Estimated by a model fitted to DFT

monoclinic HfO2, Ca on the Hf sublattice next to substitutional Li on the Hf site | surrogate HSE06 | binding energy with pair and constituents neutral 1.25 eV
4H-SiC, single Al atom replacing C in the first coordination shell of a single O interstitial | ML-estimated HSE06 | energy released by the reaction Al_C(-1) + O_i(-2) → Al_C–O_i(-3) -0.51 eV
wurtzite GaN, V_N-Be_i complex | estimated HSE06 | binding energy in the neutral charge state 2.69 eV